Estimated by a model fitted to DFT

Within surrogate r²SCAN+rVV10, Ti5Se4(110) with a SmRh(111) overlayer is found to have a work of separation W_sep of 1.95 J m-2.
Within surrogate r²SCAN+rVV10, nickel(100) with a chrome carbide (001) overlayer is found to have a work of separation W_sep of 5.07 J m-2.
Within surrogate r²SCAN+rVV10, Cmcm YSi(010) on P4/mmm NbIr(101) is found to have a work of separation W_sep of 2.58 J m-2.
Within surrogate r²SCAN+rVV10, copper germanium telluride (010) with a PtCoO2(01-12) overlayer is found to have a work of separation W_sep of 1.28 J m-2.